Estimated by a model fitted to DFT

* Ca4P2O(001)/SrS2(001) stack: estimated r2SCAN+rVV10 work of separation 1.08 J/m²
* RbCl(100)/ZnGeP2(110) stack: estimated r2SCAN+rVV10 work of separation 0.25 J/m²
* P63/m Si3N4(10-10) on Cmcm DyCl3(010): estimated r2SCAN+rVV10 work of separation 0.68 J/m²
* HfN(100)/YGe3(010) stack: estimated r2SCAN+rVV10 work of separation 2.58 J/m²
* Mo2GaC(10-10)/Ti2GaN(10-10) stack: estimated r2SCAN+rVV10 work of separation 4.04 J/m²
* PdGe(101)/TlBiS2(0001) stack: estimated r2SCAN+rVV10 (remark: this method failed a lab check: work of separation) work of separation 0.56 J/m²
* AgMg(110) on SrMoO4(001): estimated r2SCAN+rVV10 (remark: this method failed a lab check: a work of adhesion's change between two substrates) work of separation 0.69 J/m²
* Sc5Si3(10-10)/CsPbF3(110) stack: estimated r2SCAN+rVV10 (remark: this method failed a lab check: work of separation) work of separation 1.39 J/m²
* Ti(0001) on Y2Si2O7(111) (thortveitite structure): estimated r2SCAN+rVV10 (remark: this method failed a lab check: a work of adhesion's change between two substrates) work of separation 2.25 J/m²
* P63/mmc Ho(0001) on Pm-3m HoHg(111): estimated r2SCAN+rVV10 work of separation 2.53 J/m²
* HfSi(210)/Mo(100) stack: estimated r2SCAN+rVV10 work of separation 3.93 J/m²
* Fm-3m La(111) on I4/mmm In(101): estimated r2SCAN+rVV10 work of separation 2.1 J/m²
* TmIn3(110)/Hf2Te(100) stack: estimated r2SCAN+rVV10 work of separation 1.49 J/m²
* ZrTe3(001)/TmTl(110) stack: estimated r2SCAN+rVV10 work of separation 1.38 J/m²
* InGaO3(11-20)/Pb2ZrTiO6(110) [perovskite (100)] stack: estimated r2SCAN+rVV10 work of separation 2.03 J/m²
* Ti5Al2C3(0001)/Co2B(110) stack: estimated r2SCAN+rVV10 work of separation 5.03 J/m²
* PtSi(100)/Ge(100) stack: estimated r2SCAN+rVV10 (remark: this method failed a lab check: work of separation) work of separation 1.94 J/m²
* BiTaO4(010)/Mg2Sn(111) stack: estimated r2SCAN+rVV10 work of separation 1.27 J/m²
* Pm-3m TmIn3(100) on Pm-3m LuMg(111): estimated r2SCAN+rVV10 work of separation 2.36 J/m²
* P-3m1 Ge2As2Te5(0001) on Fm-3m MnS(100): estimated r2SCAN+rVV10 work of separation 0.43 J/m²
* Pmn21 Cu2ZnSiS4(010) on Fd-3m ZnAl2S4(111): estimated r2SCAN+rVV10 work of separation 0.89 J/m²
* Pnma Ir2Si(001) on P42/mnm SnO2(100): estimated r2SCAN+rVV10 (remark: this method failed a lab check: work of separation) work of separation 1.84 J/m²
* tetragonal MoO2(001)/YB4(001) stack: estimated r2SCAN+rVV10 work of separation 3.55 J/m²
* NbB2(10-11)/ErAuSn(110) stack: estimated r2SCAN+rVV10 (remark: this method failed a lab check: work of separation) work of separation 2.29 J/m²
* Pd3Te2(110)/Pt2B(0001) stack: estimated r2SCAN+rVV10 work of separation 2.55 J/m²
* Fm-3m NiSi2(111) on Pm-3m SrHg(111): estimated r2SCAN+rVV10 work of separation 1.66 J/m²
* Cu(100)/Ta2C(0001) stack: estimated r2SCAN+rVV10 work of separation 4.35 J/m²
* ScSi(001)/SrZnF4(001) stack: estimated r2SCAN+rVV10 (remark: this method failed a lab check: work of separation) work of separation 1.42 J/m²
* Au(100)/Hf3Al3C5(0001) stack: estimated r2SCAN+rVV10 work of separation 3.36 J/m²
* TaB2(10-11)/CaCd2As2(0001) stack: estimated r2SCAN+rVV10 (remark: this method failed a lab check: work of separation) work of separation 1.2 J/m²
* Im-3m Na(110) on F-43m CdS(110): estimated r2SCAN+rVV10 (remark: this method failed a lab check: work of separation) work of separation 0.9 J/m²
* Na(110) on MgSiN2(100): estimated r2SCAN+rVV10 (remark: this method failed its lab check) work of separation 1.06 J/m²